| crystal | symmetry | functional | hole mass [m_e] |
|---|---|---|---|
| Ba2Co(SeO3)3 | P-1, #2 | ML-r2SCAN+U | 19.4 |
| C10H8O4N6 | P-1 | ML-r2SCAN+rVV10 | 5.9 |
| KBaNbS4 | P21/m, #11 | ML-r2SCAN+rVV10 | 1.40 |
| Rb2ZnCoCuBr8 | P-3, #147 | ML-r2SCAN+rVV10 | 2.53 |
| ordered Cs0.25K0.75Tl4Br5 | C2/m, #12 | ML-r2SCAN+rVV10 | 0.94 |
| ZnBe4Te5 | P42/mmc, #131 | ML-r2SCAN+rVV10 | 0.45 |
| ordered AlSb0.125As0.875 | F-43m, #216 | ML-HSE06 + spin-orbit coupling | 0.51 |
| Mg2Al2S5 | P21212 | ML-r2SCAN+rVV10 | 2.49 |
| KSbP2S6 | P21, #4 | ML-r2SCAN | 2.57 |
| CoAlTeO6 | P-1, #2 | ML-r2SCAN | 3.4 |
| Mg2SnO4 | Pbam, #55 | ML-r2SCAN | 2.76 |
| Al2GaFe2Co3O12 | C2/c, #15 | ML-r2SCAN+U | 6.0 |